Calculated results with some random noise added

Q: What does approximate HSE06 give for the Ga monovacancy paired with the Ge-on-Ga substitution at nearest-neighbour distance in β-Ga2O3?
A: The 0/-2 level below the conduction band minimum is 2.91 eV.

Q: What does approximate HSE06 give for the Li_Zn-Sn_Zn complex in wurtzite ZnO (remark: at or just beyond a band edge in HSE06)?
A: The E(+1/0) − E_VBM is 2.42 eV.

Q: What does approximate HSE06 give for the O_i defect immediately neighbouring the Si vacancy in 4H-SiC (remark: v_Si–O_i(0) can rearrange into a lower defect; v_Si–O_i can rearrange into a lower defect)?
A: The transition level above valence band (0/-1) is 2.91 eV.

Task: estimate the approximate HSE06 result for Mg on the Si site in quartz (SiO2) [P3221].
Answer: transition level for -1/-2 relative to the VBM 3.34 eV

Q: What does approximate r2SCAN give for the +2 state of interstitial Ca atoms in YOF [R-3m] (rhombohedral) (remark: In r2SCAN the search met a form with two or more host atoms on other elements' sites, 2.2 eV under the path's top)?
A: The energy barrier for diffusion (excluding formation) (in all three dimensions) is 3.95 eV.

Q: What does approximate HSE06 give for Ca on Ga's site next to Mn on Ga's site in wurtzite GaN [P63mc]?
A: The energy released by the reaction Ca_Ga(-1) + Mn_Ga(+1) → Ca_Ga–Mn_Ga(0) is 0.96 eV.

Task: estimate the approximate HSE06 result for a single N atom replacing B next to one N atom in place of a host B atom in h-BN [P63/mmc].
Answer: binding energy (positive if they attract) (N_B(+1) + N_B(+1) → N_B–N_B(+2)) -1.1 eV

Q: What does approximate r2SCAN give for In migration by the vacancy mechanism in TiSi2 [Fddd] (C54, on Ti's site, paired with a vacancy of Ti)?
A: The hopping barrier for long-range diffusion (along [1 0 1]) is 4.62 eV.